Estimates only: a machine-learned model predicted what each named method would give, and no value below is a calculation or measurement. Some random noise has been added.

The value we adopt for the estimated r²SCAN segregation energy (minimum dopant energy over interface sites minus its energy within the semiconductor) of substitutional antimony on the Si site where Zr0.9Al0.1O1.95 meets Si (001) (remark: an idealized interface; a learned potential made the glass) is -0.5 eV.
The estimated r²SCAN number for the dopant segregation energy (best interface site relative to the semiconductor interior, negative if the interface is preferred) of interstitial zinc at the plane of contact between PdGe and Ge (111) (remark: an idealized interface) is -2.65 eV.
The table lists the estimated r²SCAN segregation energy (energy change on moving the dopant from inside the semiconductor to its most stable interface site) for the fluorine interstitial at the plane of contact between V3Si and Si (110) (remark: an idealized interface) as -1.3 eV.
With exchange and correlation described by estimated r²SCAN, the segregation energy (negative when the best interface site is more stable than a site inside the semiconductor) for the Ti_i defect where VGe2 meets Si (111) (remark: an idealized interface) is -2.00 eV.
The interfacial segregation energy (energy at the preferred interface site, taking the semiconductor interior as zero) for tungsten at an interstitial site located at the Si (110)/ScIr boundary (remark: an idealized interface), according to estimated r²SCAN, is -2.07 eV.
Here the dopant segregation energy (positive if the dopant prefers the semiconductor interior to every interface site) for ErSi on Si (110) with interstitial silver at the interface (remark: an idealized interface) is given by estimated r²SCAN as about -1.6 eV.
With the estimated r²SCAN functional, the segregation energy per atom (most stable interface position minus a position inside the semiconductor) for an interstitial hydrogen atom at the interface that Si (001) forms with Pt2Sn3 (remark: an idealized interface) works out to -1.46 eV.
With estimated r²SCAN, the dopant segregation energy for the Ti_i defect at an interface site in the Sc3Si5 (AlB2 type with ordered vacancies)/Si (001) stack (remark: an idealized interface) is -1.7 eV.
The table lists the estimated r²SCAN energy of segregation (dopant at the optimal interface site minus dopant in the semiconductor) for the TaSi2 (CrSi2 type)/Ge (111) interface with zinc occupying one Ge site (remark: an idealized interface) as about -0.72 eV.
For reference, the estimated r²SCAN best-site segregation energy for the Co_i defect at the interface of Ti2Pd on Ge (110) (remark: an idealized interface) is about -2.7 eV.
